Crystal; Functional; Remark; Result
Na0.5Ag0.5TaO3/KTa0.25Nb0.75O3 on AgNbO3(001); an ML model of a dielectric-dependent hybrid + SOC; this method failed a lab check; electron barrier from the first layer into the second -0.94 eV
tetragonal CaCrO4 (101) on top of tetragonal LaOF (100), lattice match 2; ML-r2SCAN+rVV10 with HSE06 band edges; -; valence offset (film less substrate) -1.08 eV